{"formula": "triclinic WTe8S7O32", "sg": "No. 1", "xc": "ML-r2SCAN", "volume [Å^3/atom]": 15}
{"formula": "tetragonal CrCuCs2F6", "sg": "No. 139", "xc": "ML-r2SCAN+U", "spacing between the uppermost valence band and the next one of like spin [eV]": 0.30}
{"formula": "Sr3BaTe4", "sg": "Cmmm", "case": "at 300 K", "xc": "ML-r2SCAN+rVV10", "κ_lat (grain size 100 nm) [W m⁻¹ K⁻¹]": 5}
{"formula": "tetragonal HLaTiO4", "sg": "No. 129", "xc": "ML-r2SCAN", "predicted volumetric deformation potential of the energy gap [eV]": -2.1}
{"formula": "orthorhombic PtAg5Ti2", "sg": "No. 55", "xc": "ML-r2SCAN", "reflectivity at the dip wavelength [%]": 45}
{"formula": "monoclinic TiMnS4", "sg": "No. 10", "xc": "ML-r2SCAN+rVV10", "resistivity × MFP, worst axis [×10⁻¹⁶ Ω m²]": 744}
{"formula": "monoclinic Ni2Na7CsO6", "sg": "No. 12", "case": "calculated at 300 K", "xc": "ML-r2SCAN+U", "c-axis lattice thermal conductivity [W m⁻¹ K⁻¹]": 1.3}
{"formula": "LiTaAg14", "sg": "P4/mmm", "xc": "ML-r2SCAN", "total DOS at the Fermi energy [per eV per atom]": 0.35}
{"formula": "rhombohedral TiMgO3", "sg": "No. 148", "xc": "ML-r2SCAN+U shifted to the HSE06 gap", "direct absorption edge (α = 1 μm⁻¹) [eV]": 5.3}
{"formula": "monoclinic ordered Mg0.5Cd0.5Se", "sg": "No. 8", "case": "Cd vacancy defect, growth conditions giving the lowest defect formation energy", "xc": "ML-r2SCAN+rVV10 with HSE06 band edges", "remark": "further charges may be stable", "formation energy at the VBM for charge state +2 [eV]": 1.4}
{"formula": "rhombohedral RhZn4Sc2Zr4Ba", "sg": "No. 160", "xc": "ML-r2SCAN", "total DOS at the Fermi energy [per eV per atom]": 0.6}
{"formula": "CuNbO3F", "sg": "P21/m", "xc": "ML-r2SCAN+U", "bulk modulus B [GPa]": 102}
{"formula": "Mg4Al3Cd2AsP2N12", "sg": "Pmn21", "xc": "ML-r2SCAN", "total intensity of the IR-active modes [km/mol]": 20874}
{"formula": "tetragonal BeFe2Mn", "sg": "No. 139", "xc": "ML-r2SCAN", "C44 [GPa]": 115}
{"formula": "cubic Pd2TaTi", "sg": "No. 225", "xc": "ML-r2SCAN", "interband imaginary permittivity ε″ at 1 eV": 42}
{"formula": "Mg5Ag2", "sg": "C2/c", "xc": "ML-r2SCAN", "visible light transmittance of a 10 nm film [%]": 22}
{"formula": "CaLa2O4", "sg": "Fd-3m", "xc": "ML-r2SCAN", "minimal lattice thermal conductivity (k_min) [W m⁻¹ K⁻¹]": 0.9}
{"formula": "monoclinic NaYBaO3", "sg": "No. 11", "xc": "ML-r2SCAN", "ε_ionic": 12}
{"formula": "tetragonal Cr2BeAs2", "sg": "No. 139", "xc": "ML-r2SCAN", "vibrational free energy at 50 K [meV atom⁻¹]": 41}
{"formula": "orthorhombic Ga4Pt3", "sg": "No. 71", "xc": "ML-r2SCAN", "spectral extent of optical hyperbolicity [eV]": 0.00}
{"formula": "cubic Sc5RbSe8", "sg": "No. 216", "case": "calculated at 300 K", "xc": "ML-r2SCAN", "constant-volume volumetric heat capacity ρc_v [MJ/(m³ K)]": 1.5}
{"formula": "trigonal Sn9Ag3Sc10Dy3", "sg": "No. 156", "xc": "ML-r2SCAN", "visible light transmittance of a 10 nm film [%]": 27}
{"formula": "monoclinic AgSF5", "sg": "No. 15", "xc": "ML-r2SCAN + spin-orbit coupling", "k-linear spin-splitting coefficient of the valence band [eV Å]": 0.000}
{"formula": "monoclinic In3Al9Ti2Ge8", "sg": "No. 8", "xc": "ML-r2SCAN", "reflectivity at 633 nm [%]": 63}